Calculated results with some random noise added

polar orthorhombic HfO2, complex of Sc substituting for Hf and a Ti atom occupying a Hf site | approximate HSE06 (remark: some electrons of Sc_Hf–Ti_Hf(-6) may be the host's own; Sc_Hf–Ti_Hf(-6) may not be converged) | thermodynamic charge transition level (-3/-6) from the valence band 5.72 eV
α-Al2O3 [R-3c], vacant O site next to a V_O vacancy | approximate HSE06 | stabilization energy of the pair in v_O(+2) + v_O(+2) → v_O–v_O(+4) -0.63 eV
4H-SiC, single B atom replacing C paired with Al on the Si sublattice at nearest-neighbour distance | approximate HSE06 | -1/-2 level relative to the VBM 1.23 eV